Machine-learning estimates, not calculations

| Compound | Space group | System | Theory | Remark | Result |
|---|---|---|---|---|---|
| InGaZnO4 | #10 | Ca_Zn–Re_In pair, chemically ordered alloy | surrogate hybrid DFT (HSE06) | shallow levels aren't counted | transition level above valence band (+4/+3) 1.11 eV |
| 2H-MoS2 | P63/mmc | Fe on Mo's site next to a vacancy of Mo | ML-hybrid DFT (HSE06) | shallow levels aren't counted | transition level above valence band (0/-1) 0.2 eV |